{"compound": "amorphous La39In35Zr18Al8 oxide", "method": "ML-r²SCAN+rVV10", "remark": "a learned potential made the glass", "E [GPa]": 96}
{"compound": "non-crystalline SnZnGeOx (Sn:Zn:Ge = 71:20:9)", "method": "ML-r²SCAN+rVV10", "remark": "a learned potential made the glass", "E [GPa]": 119}
{"compound": "non-crystalline Al-Si-Bi-O-N (cation ratio Al:Si:Bi = 60:25:15, N/(N+O) = 0.5)", "method": "ML-r²SCAN+rVV10", "remark": "a learned potential made the glass", "E [GPa]": 156}
{"compound": "non-crystalline Hf-Sr-O-N (cation ratio Hf:Sr = 83:17, N/(N+O) = 0.35)", "method": "ML-r²SCAN+rVV10", "remark": "a learned potential made the glass", "E [GPa]": 131}
{"compound": "non-crystalline GeBSiOx (Ge:B:Si = 55:42:3)", "method": "ML-r²SCAN+rVV10", "remark": "a learned potential made the glass", "E [GPa]": 37.2}
{"compound": "amorphous Zn76Ga21In3 oxide", "method": "ML-r²SCAN+rVV10", "remark": "a learned potential made the glass", "E [GPa]": 92}
{"compound": "amorphous H35Si34C31 at 1.766 g/cm³", "method": "ML-r²SCAN+rVV10", "remark": "a learned potential made the glass", "E [GPa]": 77}
{"compound": "non-crystalline Zr-Y-Si-O-N (cation ratio Zr:Y:Si = 71:20:9, N/(N+O) = 0.18)", "method": "ML-r²SCAN+rVV10", "remark": "a learned potential made the glass", "E [GPa]": 133}
{"compound": "non-crystalline HfSrSiOx (Hf:Sr:Si = 62:20:18)", "method": "ML-r²SCAN+rVV10", "remark": "a learned potential made the glass", "E [GPa]": 104}
{"compound": "non-crystalline Al-B-O-N (cation ratio Al:B = 59:41, N/(N+O) = 0.3)", "method": "ML-r²SCAN+rVV10", "remark": "a learned potential made the glass", "E [GPa]": 140}
{"compound": "non-crystalline Ni–Si–O–H (63 at.% Ni, 22 at.% Si, 5 at.% O and 10 at.% H, ρ = 2.746 g/cm³)", "method": "ML-r²SCAN+rVV10", "remark": "a learned potential made the glass", "E [GPa]": 192}
{"compound": "non-crystalline titanium tellurium oxide (Te/(Ti+Te) = 0.45)", "method": "ML-r²SCAN+rVV10", "remark": "a learned potential made the glass", "E [GPa]": 69}
{"compound": "non-crystalline Ge–Si–Se (34 at.% Ge, 56 at.% Si and 10 at.% Se)", "method": "ML-r²SCAN+rVV10", "remark": "a learned potential made the glass", "E [GPa]": 89}
{"compound": "non-crystalline SnGeAlOx (Sn:Ge:Al = 59:28:13)", "method": "ML-r²SCAN+rVV10", "remark": "a learned potential made the glass", "E [GPa]": 114}
{"compound": "a-Fe–Zr–B (45 at.% Fe, 16 at.% Zr and 39 at.% B)", "method": "ML-DFT-r2SCAN", "remark": "a learned potential made the glass; the modulus is about 15% above a fully relaxed glass's", "E [GPa]": 190}
{"compound": "non-crystalline B–C–F (16 at.% B, 35 at.% C and 49 at.% F, ρ = 2.194 g/cm³)", "method": "ML-r²SCAN+rVV10", "remark": "a learned potential made the glass", "E [GPa]": 94}